- Cd3VCl8 (cadmium vanadium chloride) (R-3m): ML-r2SCAN+U+rVV10 (remark: without LO-TO splitting) highest phonon wavenumber at q = 0 (without LO–TO splitting) 278 1/cm
- YbNiRhSe2 (ytterbium nickel rhodium selenide) (I-4m2): ML-r2SCAN formation energy -0.88 eV/atom
- silver gallium telluride (101) [I-42d] covered by YRh2(111) [Fd-3m]: ML-r2SCAN+rVV10 with HSE06 band edges (remark: this method failed a lab check) electron injection barrier 0.42 eV
- ScGa2 on Si(111): ML-r2SCAN interfacial energy per unit area (γ_int) 0.59 J/m2
- TlNbO2F2 (Cm): ML-r2SCAN effective mass of a hole (m*h) 1.75 m_e
- crystalline HfAlN2/amorphous zirconia interface: ML-r2SCAN (remark: a learned potential made the glass) unrelaxed W_sep 3.55 J/m2
- C17H14ClN3O4 (C2/c): ML-r2SCAN+rVV10 effective mass of a hole (m*h) 9.4 m_e
- HfTi2Ge (hafnium titanium germanide) (P42/n), (2 1 0)-oriented surface: ML-r2SCAN workfunction 3.87 eV